Estimates, from a fitted model

# ML-estimated lattice thermal conductivity [W/(m K)]; ML-estimated Young's modulus [gigapascals]
CuSbSO = 1.94, 82
Cs3Mg3Fe6As7 = 2.98, 59
Cu₈.₂₂₉Si₀.₁₈₈₈Sn₂.₉₅₇₂Pd₁.₆₂₅ = 1.19, 121
Nb5Zn4CdSb5 = 2.98, 145
CaCd₅Sb₄ (calcium cadmium antimonide) = 0.69, 42.8
Sr₀.₉₄Fe₃.₈Os₀.₂Sb₁₂.₀₈ (strontium iron osmium antimonide) = 1.62, 124
Cs-In-Pt compound Cs₂In₂Pt = 0.68, 24.1
La0.89Os3.9Fe0.1Sb12.02 = 1.73, 148
Sn₃YSb₃ (tin yttrium antimonide) = 1.50, 70
SnAg₂Pr₂Sb₄P = 1.24, 81
CoIn₀.₉₉Ge₀.₀₁ (cobalt indium germanide) = 5.8, 138
Sr₃Co₄Si₁₁.₉In₁.₁ (space group Pm3̄n) = 4.47, 155
CuYbSb₂O₈ = 6.3, 188
BaCs₂Se₂ (barium cesium selenide) (space group Pnma) = 0.79, 22.3
B₂PAs = 324, 326
ZnCuMo = 7.9, 199
GeSeS = 2.84, 29.6
LuNi₀.₉₉Co₀.₀₁Sb (lutetium nickel cobalt antimonide) = 5.7, 151
Sm₃ZrSb₅ (samarium zirconium antimonide) = 2.02, 101
GeRh2W = 3.88, 222
Si₇Ag₃Sn = 4.16, 106
CaHg₂Sb₂ (calcium mercury antimonide) = 0.80, 40.5
Lu-Zn-Pd compound LuZnPd = 2.86, 96
FeSb₂Se₀.₀₅Te₀.₉₅ = 1.71, 87
Cu0.9025Pt0.0475MnAs = 2.45, 87
CeCu₂O (cerium copper oxide) = 4.37, 101
Yb-Ga-Ir compound Yb₂Ga₁₀Ir₃ = 2.66, 135
La₅Ga₂Sb₆ (lanthanum gallium antimonide) = 1.90, 80
YVFe2 = 13.1, 136
Gd-Y-Pt-Mg compound Gd₀.₂₅Y₀.₇₅PtMg = 2.67, 84
Er-Au-Mn compound ErAu₄Mn = 2.00, 111
RbCr₃Se₅ (rubidium chromium selenide) = 2.65, 72